Machine-learning estimates, not calculations

estimated HSE06 run on monoclinic ZrO2, Ta on Zr's site next to Ti on Zr's site (remark: shallow levels aren't counted) finished: ε(0/-1) above the valence band maximum = 4.75 eV
estimated HSE06 run on beta-Si3N4 (P63/m), As_Si-V_Si pair (remark: shallow levels aren't counted) finished: -1/-2 charge-state transition energy above the VBM = 2.69 eV
estimated HSE06 run on bulk 2H-WS2, +1 state of As_int finished: migration barrier = 1.18 eV
estimated HSE06 run on wurtzite AlN, N_Al substitution paired with N in place of one Al atom finished: reaction energy gain for N_Al(-1) + N_Al(0) → N_Al–N_Al(-1) = 2.68 eV
estimated r2SCAN run on zinc-blende GaSb, +2 state of the interstitial Zr atom finished: migration energy = 1.52 eV
ML-HSE06 run on sapphire (Al2O3), nearest-neighbour pair of a single Sn atom replacing Al and the Zr_Al substitutional defect (remark: shallow levels aren't counted) finished: location of ε(-1/-2) above the valence band edge = 7.46 eV
estimated HSE06 run on zinc-blende SiGe (F-43m), N on Si's site next to interstitial H, an ordered alloy finished: complex binding energy for total charge -1 = 1.22 eV
ML-estimated HSE06 run on rutile SnO2, Be_Sn-Si_O complex finished: binding energy in the neutral charge state = 5.59 eV
ML-estimated HSE06 run on rock-salt MgO, empty O lattice site and the V_O defect on neighbouring sites finished: fixed-charge binding energy (q = +1) = 0.23 eV
estimated r2SCAN run on HfO2 (Pca21), migration of interstitial Fe, polar orthorhombic, charge +1 finished: long-range migration barrier = 2.14 eV
ML-predicted HSE06 run on α-quartz SiO2 (P3221), V_Si defect adjacent to the Sc_Si substitutional defect (remark: shallow levels aren't counted) finished: +1/0 thermodynamic level below the CBM = 6.73 eV
surrogate HSE06 run on zinc-blende GaAs (F-43m), Ge-on-Ga substitution in the first coordination shell of the Cl-on-As substitution (remark: shallow levels aren't counted) finished: transition level above valence band (+2/+1) = 0.31 eV
ML-r2SCAN run on TiO2 (P42/mnm), interstitial F atoms carrying total charge +1, rutile finished: migration barrier = 1.53 eV
ML-HSE06 run on crystalline InGaZnO4, with Ga and Zn ordered in rows, extra, interstitial F atom beside Sr replacing a Ga atom finished: binding energy (positive if they attract) (Sr_Ga(0) + F_i(+1) → Sr_Ga–F_i(+1)) = 1.08 eV
ML-HSE06 run on rhombohedral LaAlO3, +6 state of W on interstitial sites finished: long-range migration barrier = 3.65 eV
surrogate HSE06 run on diamond-cubic Ge (Fd-3m), Sb_Ge-Mn_i complex finished: association energy for Sb_Ge(+1) + Mn_i(0) + e⁻ → Sb_Ge–Mn_i(0) = 0.16 eV
ML-HSE06 run on GeO2 (P3121), -2 state of S in interstitial configuration, α-quartz finished: activation energy for migration = 0.54 eV
ML-HSE06 run on wurtzite GaN, Y at a site normally held by Ga in the first coordination shell of a single Ti atom replacing Ga finished: binding energy (positive if they attract) (Fermi level at the conduction band's bottom) = 0.14 eV
ML-predicted HSE06 run on Sc2O3, F interstitial carrying total charge -1, bixbyite finished: diffusion barrier = 1.39 eV
estimated r2SCAN run on Ti (P63/mmc), Mn migration by the vacancy mechanism, hcp, on Ti's site, paired with a vacancy of Ti finished: migration barrier = 0.69 eV
ML-HSE06 run on hexagonal La2O3, N replacing an O atom paired with a Ni atom occupying a La site finished: charge-conserving binding energy for N_O(+5) + Ni_La(+1) → N_O–Ni_La(+6) = 1.86 eV
ML-r2SCAN run on CdTe, interstitially diffusing Hf with charge +3, zinc-blende finished: diffusion barrier = 1.3 eV
ML-estimated HSE06 run on h-BN (P63/mmc), nearest-neighbour pair of one H atom in an interstitial position and Cu at an interstitial site finished: fixed-charge binding energy (q = 0) = 2.15 eV
estimated HSE06 run on silicon, substitutional S on the Si sublattice paired with an extra, interstitial Be atom finished: complex binding energy, S_Si(+1) + Be_i(0) → S_Si–Be_i(+1) = 1.04 eV
estimated HSE06 run on HfSiO4 (I41/amd), Na_Hf substitution paired with a H_i interstitial (remark: shallow levels aren't counted) finished: energy of the -2/-4 transition above the valence band top = 6.14 eV
ML-estimated HSE06 run on 4H-SiC, nearest-neighbour pair of In on the Si sublattice and B at a site normally held by Si finished: neutral-state association energy = 0.79 eV
estimated r2SCAN run on zinc-blende InP, 0 state of interstitial Re finished: migration barrier = 0.95 eV
ML-predicted HSE06 run on wurtzite ZnO (P63mc), complex of the Li interstitial and the Na_i defect at nearest-neighbour separation finished: binding energy (positive if they attract) (Fermi level at the conduction band's bottom) = -0.35 eV
ML-estimated r2SCAN run on zinc-blende AlAs, Ta_int^+3 finished: migration enthalpy = 1.85 eV
ML-predicted HSE06 run on monoclinic Ga2O3, Cl_O substitutional defect adjacent to substitutional Cu on the Ga site (remark: shallow levels aren't counted) finished: thermodynamic charge transition level (0/-1) from the valence band = 2.38 eV
estimated HSE06 run on bulk 2H-WSe2, S atom at an interstitial site with charge 0 finished: long-range migration barrier = 1.06 eV
ML-estimated r2SCAN run on Y2O3, +2 state of Cu in interstitial configuration, bixbyite finished: migration energy = 0.83 eV